Surrogate-model predictions

Q: What does ML-predicted HSE06 give for a complex of substitutional Sn on the Hf sublattice and a N_i interstitial in monoclinic HfO2 (remark: shallow levels aren't counted)?
A: The +3/+2 level relative to the VBM is 1.19 eV.

Q: What does ML-estimated HSE06 give for a B atom occupying a Si site next to C substituting for N in β-Si3N4 (remark: shallow levels aren't counted)?
A: The transition level above valence band (-1/-2) is 3.25 eV.